Estimated by a model fitted to DFT

ML-r²SCAN+rVV10 run on Fm-3m KF(100) on R-3 BaSnF6(01-12) finished: interfacial work of separation = 0.4 J m-2
ML-r²SCAN+rVV10 run on Si(111) [Fd-3m]/KBr(110) [Fm-3m] finished: interfacial work of separation = 0.6 J m-2
ML-r²SCAN+rVV10 run on ZrAl₃(001) [I4/mmm]/LaCuO₂(01-12) [R-3m] (remark: this method failed a lab check: work of separation) finished: interfacial work of separation = 1.4 J m-2
ML-r²SCAN+rVV10 run on Pm-3m TiTc(100) on Pm-3m BaMoO3(111) finished: interfacial work of separation = 3.6 J m-2
ML-r²SCAN+rVV10 run on Nb₂C(201) [Pnma]/CaCrO₄(110) [I4₁/amd] (remark: this method failed a lab check: work of separation) finished: interfacial work of separation = 2.3 J m-2
ML-r²SCAN+rVV10 run on MoP₂(010) [Cmc2₁]/TbTe(100) [Fm-3m] finished: interfacial work of separation = 1.4 J m-2
ML-r²SCAN+rVV10 run on TiAl(101) [P4/mmm]/Nb₂₁S₈(110) [I4/m] finished: interfacial work of separation = 3.5 J m-2
ML-r²SCAN+rVV10 run on LaPd₃(111) [Pm-3m]/Ti₅Si₃(10-10) [P6₃/mcm] finished: interfacial work of separation = 3.1 J m-2